ML-HSE06 hybrid DFT gives the K-Ga-Al-Sn compound K₂GaAlSn₄ [P2₁, No. 4] a predicted Eg of 0.80 eV.

ML-HSE06 hybrid DFT gives the sodium yttrium bromide NaYBr₆ [P3, No. 143] a predicted Eg of 3.11 eV.

ML-HSE06 hybrid DFT predicts that C₁₁H₁₆Cl₃N₅Pd [P-1, No. 2] has a predicted Eg of 3.63 eV.

ML-HSE06 hybrid DFT gives the Mg-Fe-Bi compound Mg₅FeBi₃ [C2/c, No. 15] a predicted Eg of 0.07 eV.